## La$_9$Y$_2$CoGe$_2$ (C2/m), (710) surface plane
ML-DFT-r2SCAN results
surface energy γ: 0.78 J/m²

## film of BaAgP(0001) [P6$_3$/mmc] on SnO$_2$(100) [P4$_2$/mnm]
ML-r2SCAN+rVV10 with HSE06 band edges results
valence band offset E$_v$(BaAgP) − E$_v$(SnO$_2$): 3.52 eV

## melt-quenched amorphous Sr$_{19}$Ag$_{19}$S$_{62}$
ML-r2SCAN+rVV10 results
remark: a learned potential made the glass
elastic modulus (E): 33.6 GPa

## HgCd$_4$O$_5$ (C2/m)
ML-DFT-r2SCAN results
remark: without LO-TO splitting
top zone-centre optical mode: 425 cm-1

## Cs2MgMnCl6 (Fm-3m)
ML-r2SCAN+U+rVV10 results
hole eff. mass: 2.47 mₑ

## MgAl$_2$SbAsSe$_4$ (R-3m), pair of Mg_Se and Se_Mg antisite defects, charge: 0
ML-r2SCAN+rVV10 results
formation energy of a close antisite pair: 3.96 eV

## Nb$_2$Zn$_3$Al$_3$ (Pmmm)
ML-DFT-r2SCAN results
ΔE$_f$: -0.34 eV atom⁻¹

## RbCeZnS3 (Cmcm), (130) surface
ML-r2SCAN+rVV10 results
surface energy γ: 0.49 J/m²

## melt-quenched amorphous Zr$_{0.51}$Si$_{0.31}$Hf$_{0.18}$O$_{1.172}$N$_{0.552}$
ML-r2SCAN+rVV10 results
remark: a learned potential made the glass
elastic modulus (E): 138 GPa

## PdSe$_2$ monolayer supported on In(001)
ML-r2SCAN+rVV10 results
energy per unit area to separate the interface into unrelaxed slabs: 0.68 J/m²

## Ca$_3$SnN$_3$ (R-3)
ML-DFT-r2SCAN results
average LTC at room temperature excluding isotope scattering, from r2SCAN Boltzmann transport calculations: 4.4 W/m-K

## Mg(0001) on Ti-ended CaTiO3(010) (orthorhombic perovskite structure)
ML-r2SCAN+rVV10 with HSE06 band edges results
electron barrier height: 0.07 eV